Estimates for ideal, clean interfaces

Task: estimate the ML-r²SCAN+rVV10 result for monoclinic NbAs2(20-1) on top of rhombohedral SrNiF6(10-10) (remark: this method failed a lab check: work of separation).
Answer: work of separation (WoS) 1.46 J/m^2

Task: estimate the ML-r²SCAN+rVV10 result for P-3m1 HfSe2(0001) on C2/c Bi2Ti4O11(201).
Answer: work of separation (WoS) 0.42 J/m^2

Task: estimate the ML-r²SCAN+rVV10 result for a Sn(100)/Sn-terminated CaSnO3(010) stack (remark: this method failed a lab check: a work of adhesion's change between two substrates).
Answer: interfacial cleavage energy 1.15 J/m^2

Q: What does ML-r²SCAN+rVV10 give for monoclinic ZrS3(001) on top of tetragonal RbAlF4(001)?
A: The work of separation (WoS) is 0.11 J/m^2.

Task: estimate the ML-r²SCAN+rVV10 result for cubic KHgF3(110) on top of orthorhombic Cu2MgSiS4(010).
Answer: work of separation (WoS) 0.65 J/m^2

Q: What does ML-r²SCAN+rVV10 give for Fm-3m Ir(100) on P6/mmm CoSn(10-10)?
A: The work of separation (WoS) is 4.69 J/m^2.

Q: What does ML-r²SCAN+rVV10 give for cubic Cs(100) on top of orthorhombic CaCl2(110) (remark: this method failed a lab check: work of separation)?
A: The work of separation (WoS) is 0.3 J/m^2.

Task: estimate the ML-r²SCAN+rVV10 result for tetragonal InBi(102) on top of hexagonal Ru(0001).
Answer: work of separation (WoS) 2.43 J/m^2

Q: What does ML-r²SCAN+rVV10 give for cubic Ni3Si(100) on top of monoclinic ScTaO4(110) (remark: this method failed a lab check: work of separation)?
A: The work of separation (WoS) is 1.47 J/m^2.

Task: estimate the ML-r²SCAN+rVV10 result for cubic Yb(111) on top of cubic TmTl(111).
Answer: work of separation (WoS) 1.77 J/m^2

Q: What does ML-r²SCAN+rVV10 give for cubic ZrIr3(100) on top of tetragonal AuBr(001) (remark: this method failed a lab check: work of separation)?
A: The work of separation (WoS) is 1.37 J/m^2.

Task: estimate the ML-r²SCAN+rVV10 result for orthorhombic NbB(111) on top of tetragonal SnO2(110) (remark: this method failed a lab check: work of separation).
Answer: work of separation (WoS) 2.34 J/m^2